Surrogate-model predictions

Sc substituting for Hf paired with substitutional Si on the Hf sublattice in m-HfO2 was studied in surrogate HSE06, where its reaction energy gain for Sc_Hf(+1) + Si_Hf(+1) → Sc_Hf–Si_Hf(+2) equals 0.48 eV.

Within ML-predicted HSE06, the N_Si-K_i complex in diamond cubic Si in Fd-3m is found to have an association energy for N_Si(-1) + K_i(+1) → N_Si–K_i(0) of 1.21 eV.

Within ML-estimated HSE06, Cl on O's site next to a vacancy of Sr in tetragonal SrTiO3 is found to have an energy lowering upon pairing, Cl_O(+1) + v_Sr(-2) → Cl_O–v_Sr(-1) of 0.42 eV.

Within estimated HSE06, the Si_Ga-Ti_Ga complex in zinc-blende GaAs in F-43m is found to have a pair binding energy (Si_Ga(+1) + Ti_Ga(0) → Si_Ga–Ti_Ga(+1)) of 0 eV.

Within estimated HSE06, a single H interstitial as a nearest neighbour of Be substituting for Si in zinc-blende SiGe in F-43m (an ordered alloy) is found to have a binding energy for all-neutral constituents of 2.04 eV.

Within surrogate HSE06, Lu on Ti's site next to interstitial Cu in rutile TiO2 in P42/mnm is found to have an energy lowering upon pairing, Lu_Ti(-1) + Cu_i(0) → Lu_Ti–Cu_i(-1) of 0.12 eV.

A silicon atom occupying a sulfur site next to a titanium atom occupying a molybdenum site in 2H-MoS2 was studied in ML-predicted HSE06, where its fixed-charge binding energy for Si_S(0) + Ti_Mo(-1) → Si_S–Ti_Mo(-1) equals 0.37 eV.

Within ML-HSE06, Ca on Ga's site next to P on Ga's site in alpha-GaN is found to have a pair binding energy at total charge +1 of 1.31 eV.

Within surrogate HSE06, the Y_Hf-Mn_i complex in HfZrO4 in Pc (an ordered alloy) is found to have a binding energy for Y_Hf(-1) + Mn_i(+1) → Y_Hf–Mn_i(0) of 0.37 eV.

Lu substituting for In in the first coordination shell of the Ga_O substitutional defect in bixbyite In2O3 was studied in surrogate HSE06, where its energy lowering upon pairing, Ga_O(+3) + Lu_In(0) → Ga_O–Lu_In(+3) equals 0.16 eV.

The Al_In-Ge_In pair in zinc-blende InP was studied in surrogate HSE06, where its Fermi-level-dependent binding energy at mid-gap equals -0.06 eV.

Within ML-predicted HSE06, the Ge_Zn-P_Zn pair in wurtzite ZnO is found to have a binding energy of the +2 complex of -0.17 eV.

Within ML-HSE06, As on C's site next to interstitial Mn in C in Fd-3m is found to have a stabilization energy of the pair in As_C(+1) + Mn_i(+1) → As_C–Mn_i(+2) of -0.65 eV.

Within ML-predicted HSE06, a nearest-neighbor pair of a vacant nitrogen site and a Fe_Al substitution in wurtzite AlN is found to have an energy released by the reaction Fe_Al(-1) + v_N(0) → Fe_Al–v_N(-1) of 1.79 eV.

A single As atom replacing O paired with the H_i defect at nearest-neighbour distance in HfSiO4 in I41/amd was studied in ML-predicted HSE06, where its binding energy (positive if they attract) (As_O(+3) + H_i(+1) → As_O–H_i(+4)) equals -0.32 eV.

Within estimated HSE06, Te substituting for O paired with an extra, interstitial Be atom in α-quartz SiO2 is found to have a stabilization energy of the pair in Te_O(0) + Be_i(+2) → Te_O–Be_i(+2) of 0.69 eV.

A single K atom replacing Al and one Cl atom in an interstitial position side by side in α-Al2O3 was studied in estimated HSE06, where its binding energy (positive if they attract) (between neutral defects) equals 3.29 eV.

The nearest-neighbour pair of substitutional Ti on the W site and interstitial F in 2H-WSe2 in P63/mmc was studied in surrogate HSE06, where its binding energy (positive if they attract) (between neutral defects) equals 0.34 eV.

Within surrogate HSE06, P on Sn's site next to Te on O's site in rutile SnO2 is found to have a binding energy for E_F pinned at the valence band's top of -0.16 eV.

Within estimated HSE06, an interstitial N atom with one Be atom in place of a host Cu atom as its nearest neighbour in cuprite Cu2O is found to have a binding energy of the neutral pair of 2.16 eV.

Within ML-predicted HSE06, an interstitial O atom immediately neighbouring one Mg atom in place of a host Zn atom in cubic ZnSe is found to have an energy released by the reaction Mg_Zn(0) + O_i(+1) → Mg_Zn–O_i(+1) of 0.24 eV.

A complex of Li replacing a Si atom and Sc in place of one Zr atom in zircon, ZrSiO4 was studied in ML-HSE06, where its binding energy, neutral complex from neutral partners equals 1.26 eV.

Te at a site normally held by O as a nearest neighbour of Be substituting for Zr in baddeleyite (ZrO2) was studied in estimated HSE06, where its binding energy (positive if they attract) (between neutral defects) equals 4.3 eV.

Within ML-HSE06, the Sr-on-In substitution adjacent to an extra F atom between lattice sites in InGaZnO4 in P2/m (an ordered alloy) is found to have a binding energy at E_F = the conduction band's bottom of 0.21 eV.